Surrogate-model predictions

Crystal & Functional & Remark & Interface separation energy [J m⁻²] \\
\hline
C2/m TiO(201) on I4/mmm WSi2(101) & surrogate r²SCAN+rVV10 & - & 2.84 \\
Pm-3m SmRh(100) on P63/mmc Ho(10-10) & surrogate r²SCAN+rVV10 & - & 3.98 \\
PrB₆(111) [Pm3̄m] covered by CrB(021) [Cmcm] & surrogate r²SCAN+rVV10 & - & 3.98 \\
Sr₂TiO₄(001) [I4/mmm] covered by LaH₂(110) [Fm3̄m] & surrogate r²SCAN+rVV10 & this method failed a lab check: work of separation & 1.27 \\
BiGaO₃(001) [Pcca] covered by BaMoO₃(110) [Pm3̄m] & surrogate r²SCAN+rVV10 & this method failed a lab check: work of separation & 1.23 \\
Gd₂O₃(110) [Ia3̄] covered by Cu₂O(110) [Pn3̄m] & surrogate r²SCAN+rVV10 & - & 1.8 \\
P6/mmm NbAu2(10-10) on I4/mmm TiH2(101) & surrogate r²SCAN+rVV10 & - & 3.51 \\
Ba₂OTe(001) [P4/nmm] covered by GaF₃(101̄4) [R3̄c] & surrogate r²SCAN+rVV10 & - & 0.54 \\